formula & symmetry & functional & worst-axis ρ$_{0λ}$ [×10⁻¹⁶ Ω m²] \\
\hline
trigonal TaCrSb$_{4}$ & P-3m1 & ML-DFT-r2SCAN & 83 \\